Output of a DFT surrogate (not simulated directly).

orthorhombic ScCr<sub>6</sub>Te<sub>2</sub>Au<sub>6</sub> (Imm2), (013) surface
functional: ML-DFT-r2SCAN
work function: 4.23 eV

Ga2Re3Rh (P63/mmc), (10-11) surface
functional: ML-DFT-r2SCAN
work function: 4.70 eV

cubic Pd<sub>7</sub>Sc<sub>4</sub>Ge<sub>6</sub> (Im-3m), (111) surface
functional: ML-DFT-r2SCAN
work function: 4.29 eV

cubic AgSi (Pm-3m), (110) surface
functional: ML-DFT-r2SCAN
work function: 4.49 eV

monoclinic Nb<sub>12</sub>Rb<sub>5</sub>O<sub>32</sub> (P2/m), (10-1) surface
functional: ML-DFT-r2SCAN
work function: 3.50 eV

HfNiAl (Pnma), (210) surface
functional: ML-DFT-r2SCAN
work function: 4.24 eV

monoclinic Ga<sub>5</sub>Ge<sub>4</sub>Se<sub>14</sub> (C2/m), (112) surface
functional: ML-r²SCAN+rVV10
work function: 5.46 eV

cubic PdWNi<sub>2</sub> (Fm-3m), (110) surface
functional: ML-DFT-r2SCAN
work function: 4.96 eV

tetragonal ZnLa<sub>2</sub>Sb<sub>4</sub> (P-4m2), (113) surface
functional: ML-r²SCAN+rVV10
work function: 4.12 eV

orthorhombic BiSn<sub>2</sub>CaLi<sub>6</sub> (Immm), (001) surface
functional: ML-r²SCAN+rVV10
work function: 3.09 eV

cubic VTaRu<sub>2</sub> (Fm-3m), (331) surface
functional: ML-DFT-r2SCAN
work function: 4.29 eV

V3Ru4Cu (R-3m), (10-14) surface
functional: ML-DFT-r2SCAN
work function: 4.17 eV

hexagonal Sc<sub>3</sub>RbTe<sub>4</sub> (P6<sub>3</sub>/mmc), (11-20) surface
functional: ML-r²SCAN+rVV10
work function: 3.25 eV

monoclinic ReFeCaNaO<sub>6</sub> (P2<sub>1</sub>), (001) surface
functional: ML-DFT-r2SCAN
work function: 2.78 eV

orthorhombic ZnRh<sub>2</sub>Y<sub>2</sub> (Immm), (010) surface
functional: ML-DFT-r2SCAN
work function: 3.51 eV

MoCu2 (R-3m), (20-25) surface
functional: ML-DFT-r2SCAN
work function: 4.43 eV